Values estimated by a neural network for known or invented materials (not calculations).

When BaMgF4 (barium magnesium tetrafluoride) [Cmc21] is calculated with ML-r2SCAN+rVV10, the static ε_r is 10.1.

We ran ML-r²SCAN on KNiNF6 [Pm-3m] and found that its static ε_r is 5.07.

We ran ML-r2SCAN and r2SCAN+rVV10 on CsTl(SH)2 [I4/m] and found that its static ε_r is 15.3.

When AgAlCr4Te8 [F-43m] is calculated with ML-r2SCAN and PBEsol+U, the static ε_r is 16.2.

When Ba2Mg2MnF10 [C2/m] is calculated with ML-r2SCAN+U and HSE06, the static ε_r is 10.3.

We ran ML-r2SCAN+U+rVV10 and HSE06 on MnTaO4 [C2/m] and found that its static ε_r is 14.3.

We ran ML-r2SCANh on Ba2NF [Fd-3m] and found that its static ε_r is 47.4.

When BeC2O4 [P21/c] is calculated with ML-r²SCAN, the static ε_r is 4.35.

We ran ML-r²SCAN on Li4AlBiS4 [P3m1] and found that its static ε_r is 12.1.

We ran ML-r2SCAN and HSE06 on In4WO5 [I-4] and found that its static ε_r is 26.8.

We ran ML-r2SCAN+U+rVV10 and HSE06 on CaZr2Mn2Br14 [Ibca] and found that its static ε_r is 7.8.

We ran ML-r2SCANh on MnP2 [P41212] and found that its static ε_r is 23.8.

We ran ML-r²SCAN on Al10As3P3Se6 [Imm2] and found that its static ε_r is 9.2.

We ran ML-r²SCAN on Cs3RbNa2Gd2H3F9 [P-1] and found that its static ε_r is 8.2.

When SrB2S4 [R-3] is calculated with ML-r²SCAN, the static ε_r is 8.1.

We ran ML-r2SCAN and r2SCAN+rVV10 on Cs2Cu2Sn3 [C2/c] and found that its static ε_r is 14.3.

When ScYCuTiO6 [P1] is calculated with ML-r2SCAN+U, with HSE06's ε∞, the static ε_r is 28.8.

We ran ML-r²SCAN on PbCa(BO3)2 [R-3] and found that its static ε_r is 10.3.

We ran ML-r²SCAN on AgMgPS4 [Pna21] and found that its static ε_r is 7.6.

We ran ML-r²SCAN on Ag2HgSiS4 [C2/m] and found that its static ε_r is 13.5.

When Ra3Lu6MgCd3Te16 [P-1] is calculated with ML-r²SCAN, the static ε_r is 16.6.

When Rb2NaTiF6 [Immm] is calculated with ML-r2SCAN+U and HSE06, the static ε_r is 6.6.

We ran ML-r2SCANh on Sr2Cu2ThS5 [C2/m] and found that its static ε_r is 13.7.

When InCrS3 [P4/n] is calculated with ML-r2SCAN and r2SCAN+rVV10, the static ε_r is 10.7.

When Mg3NiO4 [I4/mmm] is calculated with ML-r2SCAN+U and HSE06, the static ε_r is 9.9.

We ran ML-r2SCAN+U and HSE06 on Cs2KAgF6 [Immm] and found that its static ε_r is 6.48.

We ran ML-r2SCAN and HSE06 on BaPtSO6 [C2] and found that its static ε_r is 9.1.

We ran ML-r2SCANh on LiUVO6 [P21/c] and found that its static ε_r is 9.3.

We ran ML-r2SCAN+U and HSE06 on SrGaCo4F13 [P-31m] and found that its static ε_r is 7.1.

When Al2VF9 [P-3m1] is calculated with ML-r2SCAN+U and HSE06, the static ε_r is 5.13.

When CaMoSiO5 [C2/c] is calculated with ML-r2SCAN+U and HSE06, the static ε_r is 21.4.

When VO(PO4) (oxovanadium(V) phosphate) [P21/c] is calculated with ML-r²SCAN, the static ε_r is 11.6.